Estimates, from a fitted model

ML-estimated fundamental band gap [eV]
Al5Ca2GdO23Zr6 | 5.8
Se5S | 2.0
SrZn0.75Cd0.25SnS4 | 2.8
KMg3.8Ca0.2Bi3O9 (P2/c) | 3.2
CdSe0.9Te0.1 | 1.6
K2ZnSn1.9Ge0.1Se6 | 1.9
As4Cd2GeSi | 1.1
Cs0.75Rb0.25Cl | 8.0